Estimated by a model fitted to DFT

{"formula": "DyH2(111)/KO(111)", "xc": "ML-predicted r2SCAN+rVV10", "remark": "this method failed a lab check: work of separation", "W_sep [J m-2]": 0.54}
{"formula": "Al(111)/BaNiF6(11-20)", "xc": "ML-predicted r2SCAN+rVV10", "remark": "this method failed a lab check: work of separation", "W_sep [J m-2]": 2.71}
{"formula": "LaTe(100)/In(001)", "xc": "ML-predicted r2SCAN+rVV10", "W_sep [J m-2]": 1.27}
{"formula": "Be(10-11)/BaZrN2(001)", "xc": "ML-predicted r2SCAN+rVV10", "remark": "this method failed a lab check: work of separation", "W_sep [J m-2]": 1.01}
{"formula": "trigonal SiO2(10-10)/OsAs2(010)", "xc": "ML-predicted r2SCAN+rVV10", "W_sep [J m-2]": 1.88}
{"formula": "YRh2(111)/PtTe(0001)", "xc": "ML-predicted r2SCAN+rVV10", "W_sep [J m-2]": 2.05}
{"formula": "Au(111)/Co2MnAl(111)", "xc": "ML-predicted r2SCAN+rVV10", "W_sep [J m-2]": 3.26}
{"formula": "AgMg(110) on MgCO3(10−14) (calcite structure)", "xc": "ML-predicted r2SCAN+rVV10", "remark": "this method failed a lab check: a work of adhesion's change between two substrates", "W_sep [J m-2]": 0.53}
{"formula": "δ-NbN(100)/Ni2In3(10-10)", "xc": "ML-predicted r2SCAN+rVV10", "W_sep [J m-2]": 1.73}
{"formula": "Ba2ZnO3(010)/AgGaSe2(101)", "xc": "ML-predicted r2SCAN+rVV10", "W_sep [J m-2]": 0.66}
{"formula": "Cu3Ge(001)/Ba3P14(010)", "xc": "ML-predicted r2SCAN+rVV10", "remark": "this method failed a lab check: work of separation", "W_sep [J m-2]": 0.86}
{"formula": "Ca3WO6(001)/cubic ZnS(110)", "xc": "ML-predicted r2SCAN+rVV10", "W_sep [J m-2]": 1.18}